Estimates, from a fitted model

For each compound: ML-estimated bulk modulus [GPa]; ML-estimated formation enthalpy [eV/atom]
Sn₃N₂O₃ 160 -1.06
silver palladium telluride Ag₀.₂₇Pd₀.₇₃Te₂ 62 -0.25
potassium iodide KI₃ 7.3 -0.84
EuAl9Fe2 90 -0.32
Ca-Ag-Pb compound CaAgPb 50 -0.40
Ga-Co-Ni compound Ga₃CoNi₂ 160 -0.41
K₂SBr₆ 16 -0.91
KCaH3 26 -0.49